Properties predicted by machine learning for materials that may not exist (not calculations)

Formula	Symmetry	Functional	Remark	Result
melt-quenched amorphous aluminum tantalum oxide (Ta/(Al+Ta) = 0.42)	-	ML-r2SCAN+rVV10	a learned potential made the glass	energy of formation from the elements -3.11 eV/atom
CoGa(BO3)2	R-3, #148	ML-r2SCAN+U	-	electron band mass 5.2 m0